Crystal  Space group  Case  Method  Remark  Result
amorphous Si6S70Te24  -  -  ML-r2SCAN+rVV10  a learned potential made the glass  Young modulus 13.1 GPa
EuLa₂Ge₂S₈  Cc, #9  neutral vacant Eu site (Va_Eu), Eu-rich  ML-r2SCAN+rVV10  -  formation energy E_f 4.10 eV
Cu₃TlS₂(0001)  P-3m1, #164  -  ML-DFT-PBEsol  -  surface energy γ 0.15 J m⁻²
amorphous Ga96Sc4 oxide  -  -  ML-DFT-HSE06  a learned potential made the glass  estimated gap with tail states 4.12 eV